formula & functional & remark & avg. CN of cations \\
\hline
amorphous B43Al23Si22Ba12 oxide & ML-r²SCAN+rVV10 & a learned potential made the glass & 4.14 \\
amorphous In59Sn26Ga15 oxide & ML-r²SCAN+rVV10 & a learned potential made the glass & 5.57 \\
amorphous Te71Al19Y10 oxide & ML-r²SCAN+rVV10 & a learned potential made the glass & 4.30 \\
(SiO₂)₀.₆₉₃(La₂O₃)₀.₂₈₈(B₂O₃)₀.₀₂ glass & ML-r²SCAN+rVV10 & a learned potential made the glass & 5.43 \\
(SiO₂)₀.₉₀₇(B₂O₃)₀.₀₃₁(CaO)₀.₀₆₂ glass & ML-r²SCAN+rVV10 & a learned potential made the glass & 4.02 \\
amorphous Si66Zr34 oxide & ML-r²SCAN+rVV10 & a learned potential made the glass & 4.56 \\
(La₂O₃)₀.₆₃(Ta₂O₅)₀.₃₇ glass & ML-r²SCAN+rVV10 & a learned potential made the glass & 6.66 \\
amorphous La51Al31Zr11Bi7 oxide & ML-r²SCAN+rVV10 & a learned potential made the glass & 5.84 \\
amorphous Ti₁₆.₅Al₁₀.₉Te₇.₇O₆₄.₉ & ML-r²SCAN+rVV10 & a learned potential made the glass & 4.90 \\
(SiO₂)₀.₈₅₁(K₂O)₀.₁₀₃(Al₂O₃)₀.₀₄₆ glass & ML-r²SCAN+rVV10 & a learned potential made the glass & 4.55 \\
amorphous Y49Al47Sc4 oxide & ML-r²SCAN+rVV10 & a learned potential made the glass & 5.43 \\
(ZrO₂)₀.₉₃(TiO₂)₀.₀₇ glass & ML-r²SCAN+rVV10 & a learned potential made the glass & 6.53 \\
(SnO₂)₀.₅₈₅(ZnO)₀.₂₀₂(HfO₂)₀.₁₄₉(In₂O₃)₀.₀₆₄ glass & ML-r²SCAN+rVV10 & a learned potential made the glass & 5.66 \\
(B₂O₃)₀.₃₇₉(MgO)₀.₃₃₁(TeO₂)₀.₂₉ glass & ML-r²SCAN+rVV10 & a learned potential made the glass & 3.81 \\
(SiO₂)₀.₈₂₉(P₂O₅)₀.₀₉₄(ZrO₂)₀.₀₆₆(Y₂O₃)₀.₀₁₁ glass & ML-r²SCAN+rVV10 & a learned potential made the glass & 4.11 \\
amorphous Si₂₂.₈Hf₇.₅Al₃.₇O₆₆ & ML-r²SCAN+rVV10 & a learned potential made the glass & 4.38 \\
Si₀.₉₁B₀.₀₉O₀.₉₇₇N₀.₆₅₂ glass & ML-r²SCAN+rVV10 & a learned potential made the glass & 3.88 \\
(Ta₂O₅)₀.₈₅(Bi₂O₃)₀.₁₅ glass & ML-r²SCAN+rVV10 & a learned potential made the glass & 5.69 \\
amorphous Si70Co25B5 oxynitride with 95% N & ML-r²SCAN+rVV10 & a learned potential made the glass & 4.14 \\
In₂O₃–Ga₂O₃–ZnO glass (46.7 mol% In₂O₃, 40.2 mol% Ga₂O₃, 13.1 mol% ZnO) & ML-r²SCAN+rVV10 & a learned potential made the glass & 5.09 \\
amorphous Zn₂₁Sn₁₃.₇Hf₅.₆O₅₉.₇ & ML-r²SCAN+rVV10 & a learned potential made the glass & 5.16 \\
(HfO₂)₀.₅₅₇(BaO)₀.₄₁₂(Sc₂O₃)₀.₀₃₁ glass & ML-r²SCAN+rVV10 & a learned potential made the glass & 6.27 \\
(La₂O₃)₀.₄₄₉(HfO₂)₀.₂₉(ZrO₂)₀.₁₄₅(SiO₂)₀.₁₁₆ glass & ML-r²SCAN+rVV10 & a learned potential made the glass & 6.43 \\
(SiO₂)₀.₇₆₄(P₂O₅)₀.₁₄₅(Li₂O)₀.₀₆₇(MgO)₀.₀₂₄ glass & ML-r²SCAN+rVV10 & a learned potential made the glass & 3.98 \\